Surrogate-model predictions

Cmcm NbB(111) on Pnma PbCl2(100) by ML-predicted r²SCAN+rVV10 (remark: this method failed a lab check: work of separation) => W_sep 1.21 J m-2
orthorhombic IrGe(011) with an orthorhombic Hf3AlN(001) overlayer by ML-predicted r²SCAN+rVV10 => W_sep 3.58 J m-2
tetragonal Sr2ZnN2(001) with a WC-type ZrTe(10-10) overlayer by ML-predicted r²SCAN+rVV10 (remark: this method failed a lab check: work of separation) => W_sep 0.66 J m-2
tetragonal AgLaOS(102) with a cubic Ba2MgWO6(100) overlayer by ML-predicted r²SCAN+rVV10 => W_sep 1.38 J m-2
Pm-3m YbIn(110) on Im-3m Nb(110) by ML-predicted r²SCAN+rVV10 => W_sep 2.74 J m-2
rhombohedral MoB2(10-11) with a tetragonal Zr2Ni(211) overlayer by ML-predicted r²SCAN+rVV10 => W_sep 5.53 J m-2
CrB-type TaB(001) with a hexagonal YCu5(10-10) overlayer by ML-predicted r²SCAN+rVV10 => W_sep 3.83 J m-2
tetragonal Fe2B(101) with a tetragonal TiSb2(101) overlayer by ML-predicted r²SCAN+rVV10 => W_sep 2.84 J m-2